# Estimates from a network trained on simulations for possibly hypothetical materials

ML-r²SCAN+rVV10 run on Mg2LaYSe4 in P2/m finished: absorptive part of the interband relative permittivity at 5 eV = 7.44
ML-r2SCAN meta-GGA run on Y8Sn2BAu4Se9 in R-3m, rhombohedral finished: absorptive part of the interband relative permittivity at 5 eV = 7.45
ML-r2SCAN meta-GGA run on Mg15As in P-6m2, hexagonal finished: absorptive part of the interband relative permittivity at 5 eV = 0.85
ML-r2SCAN meta-GGA run on LaCr2 in P6_3/mmc, hexagonal finished: absorptive part of the interband relative permittivity at 5 eV = 7.06
ML-r2SCAN meta-GGA run on BaCaCuSi3 in Fmmm, orthorhombic finished: absorptive part of the interband relative permittivity at 5 eV = 7.38
ML-r2SCAN meta-GGA run on RuPtAl2 in P4/mmm finished: absorptive part of the interband relative permittivity at 5 eV = 6.55
ML-r2SCAN meta-GGA run on CaHfMg2Pd4 in R-3m, rhombohedral finished: absorptive part of the interband relative permittivity at 5 eV = 6.44
ML-r2SCAN meta-GGA run on Pt2MnAu in P4/mmm finished: absorptive part of the interband relative permittivity at 5 eV = 5.94
ML-r2SCAN meta-GGA run on Zr7NbC8 in Fm-3m, cubic finished: absorptive part of the interband relative permittivity at 5 eV = 10.1
ML-r2SCAN meta-GGA run on MgZrIn2 in P4/mmm finished: absorptive part of the interband relative permittivity at 5 eV = 11.6
ML-r2SCAN meta-GGA run on Au2Ge3InAl4 in P-4m2, tetragonal finished: absorptive part of the interband relative permittivity at 5 eV = 6.06
ML-r2SCAN meta-GGA run on Sc6ZrPt5 in Immm, orthorhombic finished: absorptive part of the interband relative permittivity at 5 eV = 13.8
ML-r²SCAN+rVV10 run on Ta3Te2S4 in P3m1, trigonal finished: absorptive part of the interband relative permittivity at 5 eV = 10.6
ML-r2SCAN meta-GGA run on Y4AlZnCuPoC2 in Amm2, orthorhombic finished: absorptive part of the interband relative permittivity at 5 eV = 7.34
ML-r2SCAN meta-GGA run on Ti3ClN in Imma, orthorhombic finished: absorptive part of the interband relative permittivity at 5 eV = 5.56
ML-r²SCAN+rVV10 run on La3SiTe2 in Immm, orthorhombic finished: absorptive part of the interband relative permittivity at 5 eV = 8.7
ML-r2SCAN meta-GGA run on CaTiMg2 in P4/mmm, tetragonal finished: absorptive part of the interband relative permittivity at 5 eV = 3.49
ML-r2SCAN meta-GGA run on SrY5Zn3 in P63/mcm finished: absorptive part of the interband relative permittivity at 5 eV = 5.03
ML-r2SCAN meta-GGA run on La6AuSn2 in P-62m, hexagonal finished: absorptive part of the interband relative permittivity at 5 eV = 6.71
ML-r2SCAN meta-GGA run on Mn2FeNi6Pt3 in Pnma, orthorhombic finished: absorptive part of the interband relative permittivity at 5 eV = 5.92
ML-r2SCAN meta-GGA run on PtAgIn4 in I4/mcm, tetragonal finished: absorptive part of the interband relative permittivity at 5 eV = 4.42
ML-r2SCAN meta-GGA run on MgAl2Ga in Cmcm finished: absorptive part of the interband relative permittivity at 5 eV = 2.04
ML-r²SCAN+U run on BaGdV2O5 in P4/mmm, tetragonal finished: absorptive part of the interband relative permittivity at 5 eV = 2.60
ML-r²SCAN+rVV10 run on ZnInTe in P-4m2, tetragonal finished: absorptive part of the interband relative permittivity at 5 eV = 6.59
ML-r2SCAN meta-GGA run on ScZr3C4 in R-3m, rhombohedral finished: absorptive part of the interband relative permittivity at 5 eV = 8.6
ML-r2SCAN meta-GGA run on Ba2Au6GaSi2 in R-3m, rhombohedral finished: absorptive part of the interband relative permittivity at 5 eV = 5.22
ML-r2SCAN meta-GGA run on Mg2RhBe10 in Pbam, orthorhombic finished: absorptive part of the interband relative permittivity at 5 eV = 8.39
ML-r2SCAN meta-GGA run on RbAu2In3 in P-3m1, trigonal finished: absorptive part of the interband relative permittivity at 5 eV = 3.02
ML-r²SCAN+rVV10 run on La2AlAs in Cmcm finished: absorptive part of the interband relative permittivity at 5 eV = 8.18
ML-r2SCAN meta-GGA run on PdLa2Cu4Si4 in Immm, orthorhombic finished: absorptive part of the interband relative permittivity at 5 eV = 8.9
ML-r2SCAN meta-GGA run on BaTaSi6Sn2Mo2 in P4/mbm, tetragonal finished: absorptive part of the interband relative permittivity at 5 eV = 13.3
ML-r2SCAN meta-GGA run on V5MoCr4 in P4/mmm, tetragonal finished: absorptive part of the interband relative permittivity at 5 eV = 10.5